Estimates for ideal, clean interfaces

According to surrogate r2SCAN+rVV10, Al(111) in contact with LiAlO2(100) (remark: this method failed a lab check: a work of adhesion's change between two substrates) has a work of separation W_sep of 0.4 J m-2.
According to surrogate r2SCAN+rVV10, ScCl3(0001) deposited on SnSb2Te4(0001) has a work of separation W_sep of 0.2 J m-2.
According to surrogate r2SCAN+rVV10, Sb2Se3(100) deposited on RbBr(110) has a work of separation W_sep of 0.2 J m-2.
According to surrogate r2SCAN+rVV10, RuAl(110) in contact with PdSi(111) (remark: this method has passed no lab check, and failed one on pairs that react) has a work of separation W_sep of 3.6 J m-2.
According to surrogate r2SCAN+rVV10, AlB2(10-12) deposited on Y5Si3(10-10) has a work of separation W_sep of 2.8 J m-2.
According to surrogate r2SCAN+rVV10, Ti2AlC(0001) deposited on ZrSi(010) has a work of separation W_sep of 4.3 J m-2.
According to surrogate r2SCAN+rVV10, PtSe2(0001) deposited on HfC(100) has a work of separation W_sep of 0.9 J m-2.
According to surrogate r2SCAN+rVV10, Co2Si(001) deposited on Zn2SnO4(010) [spinel (110)] (remark: this method failed a lab check: work of separation) has a work of separation W_sep of 2.9 J m-2.
At the surrogate r2SCAN+rVV10 level, β-Co(111) deposited on KErTe2(0001) (remark: this method failed a lab check: work of separation) shows a work of separation W_sep of 0.4 J m-2.
At the surrogate r2SCAN+rVV10 level, Cd(0001) on NbC(001) (rock salt structure) (remark: this method has passed no lab check, and failed one on pairs that react) shows a work of separation W_sep of 1.1 J m-2.
At the surrogate r2SCAN+rVV10 level, P42/mnm MoO2(101) on P21/m MoTe2(001) shows a work of separation W_sep of 0.6 J m-2.
At the surrogate r2SCAN+rVV10 level, ZrMo2(110) deposited on HfPdSn(110) (remark: this method failed a lab check: work of separation) shows a work of separation W_sep of 3.7 J m-2.
According to surrogate r2SCAN+rVV10, P213 RhSi(100) on Fd-3m LuRh2(100) has a work of separation W_sep of 3.4 J m-2.
According to surrogate r2SCAN+rVV10, Ti4O5(101) deposited on ZrS(001) has a work of separation W_sep of 1.9 J m-2.
At the surrogate r2SCAN+rVV10 level, Nb5Ge3(101) deposited on TiO(001) shows a work of separation W_sep of 2.7 J m-2.
At the surrogate r2SCAN+rVV10 level, CuAu(101) on V2C(111) (ζ-Fe2N structure) (remark: this method has passed no lab check, and failed one on pairs that react) shows a work of separation W_sep of 2.9 J m-2.